Output of a DFT surrogate for known or invented materials.

Crystal, Theory, Remark, Mass density ρm [g cm⁻³]
a-Zr0.12Ge0.15Te0.67S0.06, ML-r²SCAN+rVV10, a learned potential made the glass, 5.3